Neural-network predictions for known or invented materials (not first-principles results)

We ran ML-r2SCAN, quasi-harmonic to first order on Sc2Ti4B3N7 (space group Pnma) and found that its r²SCAN orientation-averaged coefficient of linear thermal expansion at 300 K is 6.8 ppm/K.